Properties predicted by machine learning for possibly hypothetical materials (not first-principles results):

Ir(001) bonded to Ta₂C(011̄1) by ML-r2SCAN+rVV10 (remark: this method failed a lab check) -> contact angle 55 degrees